The following values are all machine-learning estimates of the named functional's results, rather than calculations or measurements. Some random noise has been added.

Checked the ML-HSE06 pair binding energy (> 0 is attractive) for neutral defects for a Mn–As defect pair (Mn_i–As_Te) in zinc-blende ZnTe and got 2.07 eV.
Q: What is the ML-HSE06 complex binding energy (neutral defects, isolated defects minus complex) for the hydrogen-vacancy pair (H(i)–v(Zn)) in zinc telluride? A: 3.3 eV.
Checked the ML-HSE06 binding energy (cost of moving the two defects far apart, all species neutral) for one Ta atom in place of a host Mo atom and one H atom adsorbed on the sheet in adjacent positions in the 1L-MoS$_{2}$ lattice and got 1.68 eV.
As for the 1NN complex of an adsorbed C atom with a single Pt adatom in 1L-MoSe$_{2}$, the pairing energy (isolated neutral defects minus neutral pair, positive if bound) with ML-HSE06 comes out at about 2.4 eV.
